Approximate values from a learned model (not calculations)

compound & space group & method & interband ε2 at 5 eV \\
\hline
Hf₃ZnGe₆Au₂ & Cmcm & ML-r2SCAN meta-GGA & 10.3 \\
SrRh₄B₁₂ & Im3̄ & ML-r2SCAN meta-GGA & 9.6 \\
ScInAl2 & P4/mmm & ML-r2SCAN meta-GGA & 10.2 \\
Ca₁₀Al₁₈CuAu₇ & Pmmm & ML-r2SCAN meta-GGA & 4.97 \\
Hf₂Pd₄Pt₃ & C2/m & ML-r2SCAN meta-GGA & 9.8 \\
Tm₄Zn₅Ge₆ & Cmc2₁ & ML-r2SCAN meta-GGA & 9.2 \\
ErZrIr & I4/mmm & ML-r2SCAN meta-GGA & 11.0 \\
SmIrGa₅ & P4/mmm & ML-r2SCAN meta-GGA & 9.1 \\